Compound; Space group; System; Functional; Result
B3 Co3 Cu3 La1 O12; C2/c; at a temperature of 300 K; ML-r2SCAN+U; heat capacity weighted anharmonic linewidth percent of frequency 3.8
Cl4 F1 N1; P-1; -; ML-r2SCAN+rVV10 shifted to the HSE06 gap; onset of direct absorption at 10 per μm 3.7 eV
Br4 Cs1 Cu1 Na2; Cmcm; -; ML-r2SCAN + spin-orbit coupling; valence spin splitting 0.0 meV
BaCaMgAs2; Cmc21; at 300 K; ML-r2SCAN+rVV10; median free path (heat carriers) 30 nm